Estimated by a model fitted to DFT

Within estimated hybrid DFT (HSE06), Si on C's site next to interstitial vanadium (V, which isn't a vacancy) in C (space group Fd-3m) is found to have a binding energy (positive if they attract) (between neutral defects) of 0.7 eV.
Within surrogate hybrid DFT (HSE06), C on O's site next to F on O's site in rutile SnO2 (space group P42/mnm) is found to have a binding energy (positive if they attract) (between neutral defects) of 1.46 eV.